Machine-learned estimates follow: all values approximate what the named method would give, and none is a calculation or measurement. Some random noise has been added.

The predicted segregation energy (dopant energy at the best interface site minus that inside the semiconductor) for substitutional Mg on the Si site sitting between the NiGe film and the SiGe(110) surface (remark: an idealized interface), using surrogate DFT (r2SCAN), is about -2.6 eV.
If you need the energy of segregation (dopant at the optimal interface site minus dopant in the semiconductor) for Cl at an interstitial site at the interface between Pd and Si(001) (remark: an idealized interface), surrogate DFT (r2SCAN) gives -1.7 eV.
Surrogate DFT (r2SCAN) bulk-to-interface segregation energy for Mg substituting for Si in the interfacial region of ScCo/Si(110) (remark: an idealized interface): about -2.29 eV.
In this work, the segregation energy (best interface site versus semiconductor bulk, negative values favour pile-up) for an interface between VRh3 and SiGe(001) containing the Sc interstitial (remark: an idealized interface) at the surrogate DFT (r2SCAN) level is -3.7 eV.
Question: For substitutional C located at the Si(110)/Ag boundary (remark: an idealized interface), what is the segregation energy (final minus initial energy as the dopant leaves the semiconductor interior for the best interface site) in surrogate DFT (r2SCAN)? Answer: -0.91 eV.
For the bulk-to-interface transfer energy (dopant energy at the best interface site minus that in the semiconductor) for In at a site normally held by Si at the interface between VGe2 and Si(110) (remark: an idealized interface), the surrogate DFT (r2SCAN) value is about -1.1 eV.
Within surrogate DFT (r2SCAN), the segregation energy for Sn on a host lattice site at the interface that Si(110) forms with HfOs (remark: an idealized interface) comes to -0.3 eV.
